# Learned estimates of DFT results for materials that may not exist

At the ML-r²SCAN+rVV10 level, amorphous Sb63Sr37 oxynitride with 37% N (remark: a learned potential made the glass) shows a formation energy of -1.55 eV/atom.
According to ML-r²SCAN+rVV10, melt-quenched amorphous Si₀.₇₇Al₀.₂Zn₀.₀₃O₁.₈₇ (remark: a learned potential made the glass) has a formation energy of -2.96 eV/atom.
According to ML-r²SCAN+rVV10, melt-quenched amorphous hafnium scandium oxynitride (Sc/(Hf+Sc) = 0.21, N/(N+O) = 0.5) (remark: a learned potential made the glass) has a formation energy of -2.72 eV/atom.
According to ML-r²SCAN+rVV10, melt-quenched amorphous Pb₀.₆₄Nb₀.₁₈Hf₀.₁₈O₁.₄₅ (remark: a learned potential made the glass) has a formation energy of -2.22 eV/atom.
According to ML-r²SCAN+rVV10, amorphous Zn45Zr43Lu12 oxide (remark: a learned potential made the glass) has a formation energy of -2.92 eV/atom.
At the ML-r²SCAN+rVV10 level, melt-quenched amorphous aluminum phosphorus hafnium silicon oxynitride (P/(Al+P+Hf+Si) = 0.3, Hf/(Al+P+Hf+Si) = 0.25, Si/(Al+P+Hf+Si) = 0.09, N/(N+O) = 0.62) (remark: a learned potential made the glass) shows a formation energy of -1.95 eV/atom.
According to ML-r²SCAN+rVV10, melt-quenched amorphous Te₀.₆₁S₀.₁₈Ge₀.₁₄P₀.₀₇ (remark: a learned potential made the glass) has a formation energy of 0.02 eV/atom.
At the ML-r²SCAN+rVV10 level, melt-quenched amorphous Se₀.₅₆Sb₀.₃₅Ge₀.₀₉ (remark: a learned potential made the glass) shows a formation energy of -0.16 eV/atom.
At the ML-r²SCAN+rVV10 level, amorphous Ni79Sr11B10 oxide (remark: a learned potential made the glass) shows a formation energy of -1.72 eV/atom.
At the ML-r²SCAN+rVV10 level, amorphous Hf85Al15 oxynitride with 34% N (remark: a learned potential made the glass) shows a formation energy of -2.94 eV/atom.
At the ML-r²SCAN+rVV10 level, melt-quenched amorphous Te₀.₆₂As₀.₂₇Se₀.₁₁ (remark: a learned potential made the glass) shows a formation energy of 0.10 eV/atom.
According to ML-r²SCAN+rVV10, melt-quenched amorphous Ta₀.₃₆Zr₀.₂₄Hf₀.₂Ti₀.₂O₂.₁₈ (remark: a learned potential made the glass) has a formation energy of -3.36 eV/atom.
At the ML-DFT (r2SCAN) level, a-Ca₀.₅₆Ti₀.₃₂W₀.₀₉Mo₀.₀₃ (remark: a learned potential made the glass) shows a formation energy of 0.27 eV/atom.
At the ML-r²SCAN+rVV10 level, melt-quenched amorphous hafnium lanthanum aluminum zirconium oxynitride (La/(Hf+La+Al+Zr) = 0.23, Al/(Hf+La+Al+Zr) = 0.21, Zr/(Hf+La+Al+Zr) = 0.18, N/(N+O) = 0.06) (remark: a learned potential made the glass) shows a formation energy of -3.51 eV/atom.
According to ML-r²SCAN+rVV10, melt-quenched amorphous Si-N (6 at.% N, balance Si, mass density 3.050 g cm⁻³) (remark: a learned potential made the glass) has a formation energy of 0.18 eV/atom.
At the ML-r²SCAN+rVV10 level, amorphous Zn73Ga16In11 oxide (remark: a learned potential made the glass) shows a formation energy of -1.65 eV/atom.